# Surrogate-model predictions for possibly hypothetical materials (not calculations)

crystal & symmetry & system & functional & remark & result \\
\hline
La2Pd3Al9 & Cmcm & - & ML-r²SCAN & - & free-carrier plasma frequency 2.67 eV \\
NaSnB6 & Cmce & interstitial Na, in the growth that favours it most & ML-r²SCAN with HSE06 band edges & further charges may be stable & defect formation energy E^f for a mid-gap Fermi level 1.48 eV \\
Sr4Zn3Cu4NiS9O3 & P3m1 & - & ML-r²SCAN & - & ΔH$_{f}$ -1.36 eV atom⁻¹ \\
Be$_{7}$MgTe$_{8}$ & No. 5 & - & ML-HSE06 & - & estimated band gap E$_{g}$ 2.77 eV \\